Surrogate-model predictions

ML-r2SCAN+rVV10 run on Ag(111) [Fm-3m] grown on PdHg(101) [P4/mmm] finished: ideal work of separation (W_sep) = 2.29 J/m2
ML-r2SCAN+rVV10 run on Fm-3m SrO(100) on Pa-3 PtP2(100) finished: ideal work of separation (W_sep) = 0.64 J/m2
ML-r2SCAN+rVV10 run on Ba2Nb5O9(001) [P4/mmm] grown on SrBiO3(10-1) [P21/c] (remark: this method failed a lab check: work of separation) finished: ideal work of separation (W_sep) = 2.21 J/m2
ML-r2SCAN+rVV10 run on AlP(100) [F-43m] grown on BaO2(001) [I4/mmm] finished: ideal work of separation (W_sep) = 1.34 J/m2
ML-r2SCAN+rVV10 run on TbMg(111) [Pm-3m] grown on SrIn2P2(0001) [P63/mmc] (remark: this method failed a lab check: work of separation) finished: ideal work of separation (W_sep) = 2.18 J/m2
ML-r2SCAN+rVV10 run on TbHg(100) [Pm-3m] grown on CaF2(110) [Fm-3m] (remark: this method failed a lab check: work of separation) finished: ideal work of separation (W_sep) = 0.98 J/m2
ML-r2SCAN+rVV10 run on Ti2AlC(0001) [P63/mmc] grown on RuO2(100) [P42/mnm] finished: ideal work of separation (W_sep) = 5.5 J/m2
ML-r2SCAN+rVV10 run on Cu2CdSnTe4(103) [I-42m] grown on CuScO2(10-10) [P63/mmc] finished: ideal work of separation (W_sep) = 0.58 J/m2
ML-r2SCAN+rVV10 run on Na(110) on Ga2O3(010) (β-gallia structure) (remark: this method failed a lab check: a work of adhesion's change between two substrates) finished: separation work = 1.93 J/m2
ML-r2SCAN+rVV10 run on HfTe3(001) [P21/m] grown on Pr2O2Te(101) [I4/mmm] (remark: this method failed a lab check: work of separation) finished: ideal work of separation (W_sep) = 0.55 J/m2
ML-r2SCAN+rVV10 run on Ni3B(001) [Pnma] grown on W(100) [Im-3m] finished: ideal work of separation (W_sep) = 5.87 J/m2
ML-r2SCAN+rVV10 run on Sb(0001) in contact with BaO-terminated BaSnO3(001) (remark: this method failed a lab check: a work of adhesion's change between two substrates) finished: separation work = 0.44 J/m2
ML-r2SCAN+rVV10 run on Co2MnSn(111) [Fm-3m] grown on BaF2(111) [Fm-3m] (remark: this method failed a lab check: work of separation) finished: ideal work of separation (W_sep) = 1.16 J/m2
ML-r2SCAN+rVV10 run on P3221 SiO2(10-10) on R-3 CaSnO3(0001) finished: ideal work of separation (W_sep) = 2.8 J/m2
ML-r2SCAN+rVV10 run on SiO2(101) [P41212] grown on K3P(0001) [P63/mmc] finished: ideal work of separation (W_sep) = 2.02 J/m2
ML-r2SCAN+rVV10 run on P63/mmc Cr2AlC(0001) on Fm-3m Co2MnSi(110) finished: ideal work of separation (W_sep) = 5.15 J/m2
ML-r2SCAN+rVV10 run on P63/mmc Ti2GaN(0001) on R-3m Bi2Se3(0001) (remark: this method failed a lab check: work of separation) finished: ideal work of separation (W_sep) = 2.94 J/m2
ML-r2SCAN+rVV10 run on La(0001) [P63/mmc] grown on ZrIr3(111) [Pm-3m] finished: ideal work of separation (W_sep) = 3.65 J/m2
ML-r2SCAN+rVV10 run on Cmcm YSi(010) on Pm-3m VTc(111) finished: ideal work of separation (W_sep) = 3.19 J/m2
ML-r2SCAN+rVV10 run on FeNi(001) [P4/mmm] grown on CuBSe2(110) [I-42d] (remark: this method failed a lab check: work of separation) finished: ideal work of separation (W_sep) = 2.19 J/m2
ML-r2SCAN+rVV10 run on Fd-3m ScNi2(110) on Pm-3m YZn(110) finished: ideal work of separation (W_sep) = 3.3 J/m2
ML-r2SCAN+rVV10 run on Im-3m K(110) on I4/mmm Tb2O2Te(103) (remark: this method failed a lab check: work of separation) finished: ideal work of separation (W_sep) = 0.59 J/m2
ML-r2SCAN+rVV10 run on YCu5(0001) [P6/mmm] grown on HfO2(001) [P42/nmc] (remark: this method failed a lab check: work of separation) finished: ideal work of separation (W_sep) = 1.55 J/m2
ML-r2SCAN+rVV10 run on Ca3BiN(110) [Pm-3m] grown on Ge(110) [Fd-3m] finished: ideal work of separation (W_sep) = 1.44 J/m2
ML-r2SCAN+rVV10 run on TiTe2(0001) [P-3m1] grown on LiF(100) [Fm-3m] (remark: this method failed a lab check: work of separation) finished: ideal work of separation (W_sep) = 0.17 J/m2
ML-r2SCAN+rVV10 run on PtF4(100) [Fdd2] grown on CaCO3(10-14) [R-3c] finished: ideal work of separation (W_sep) = 1.08 J/m2
ML-r2SCAN+rVV10 run on P6/mmm ZrB2(10-11) on Fm-3m LaSb(100) finished: ideal work of separation (W_sep) = 2.06 J/m2
ML-r2SCAN+rVV10 run on Fd-3m Si(110) on Cmcm AgCuS(010) finished: ideal work of separation (W_sep) = 1.88 J/m2
ML-r2SCAN+rVV10 run on Nb3B2(100) [P4/mbm] grown on TbAs(100) [Fm-3m] finished: ideal work of separation (W_sep) = 2.38 J/m2
ML-r2SCAN+rVV10 run on P63/mmc Ti(10-11) on Pm-3m Sr3BiN(110) (remark: this method failed a lab check: work of separation) finished: ideal work of separation (W_sep) = 1.2 J/m2
ML-r2SCAN+rVV10 run on Ca(001) in contact with BaWO4(101) (remark: this method failed a lab check: a work of adhesion's change between two substrates) finished: separation work = 0.8 J/m2
ML-r2SCAN+rVV10 run on Na(110) [Im-3m] grown on SiO2(100) [P41212] (remark: this method failed a lab check: work of separation) finished: ideal work of separation (W_sep) = 2.66 J/m2